{"compound": "non-crystalline NbSiOx (Nb:Si = 65:35)", "method": "ML-r2SCAN+rVV10", "remark": "a learned potential made the glass", "density ρ [g/cc]": 3.46}
{"compound": "La3Ir in contact with amorphous Al2O3, with 2 O/nm² at the interface", "method": "ML-r²SCAN", "remark": "a learned potential made the glass; this method failed a lab check", "effective metal work function [eV]": 3.22}
{"compound": "Al10Ge3As2O24", "space_group": "Pm", "method": "ML-r2SCAN, quasi-harmonic to first order", "direction-averaged linear expansion coefficient α_L(300 K) computed with the r2SCAN functional [10⁻⁶/K]": 3.5}
{"compound": "YAu", "space_group": "Cmcm", "method": "ML-r²SCAN", "predicted bandgap energy [eV]": 0.00}
{"compound": "Nb7Ge", "space_group": "P4/nmm", "system": "neutral Ge vacancy (VGe), μ_Ge at the Ge-rich limit", "method": "ML-r²SCAN", "formation energy [eV]": 3.13}
{"compound": "ZrNi2Ga on AlN(000-1)", "method": "ML-r²SCAN", "energy per unit interface area [J/m2]": 1.63}
{"compound": "non-crystalline Ge–Sb–Te–Se (14 at.% Ge, 17 at.% Sb, 33 at.% Te and 36 at.% Se)", "method": "ML-HSE", "remark": "a learned potential made the glass", "predicted bandgap energy with band tails omitted [eV]": 1.64}
{"compound": "CsRb5BaSi8O20", "space_group": "Pc", "method": "ML-r²SCAN", "K_0 [GPa]": 38.4}
{"compound": "Na2O (111)/BiOBr (001), fit 2", "method": "ML-r2SCAN+rVV10 with HSE06 band edges", "valence band offset of Na2O with respect to BiOBr [eV]": 2.46}
{"compound": "non-crystalline BaGaInOx (Ba:Ga:In = 64:26:10)", "method": "ML-r2SCAN+rVV10", "remark": "a learned potential made the glass", "E_form [eV atom⁻¹]": -2.61}
{"compound": "amorphous La37Ta24Y20Zr19 oxide", "method": "ML-r2SCAN+rVV10", "remark": "a learned potential made the glass", "Young's modulus [GPa]": 100}
{"compound": "ScRu/α-Ga2O3 (0001) Schottky contact", "method": "ML-r2SCAN with HSE06 band edges", "remark": "this method failed a lab check", "electron Schottky barrier [eV]": 0.02}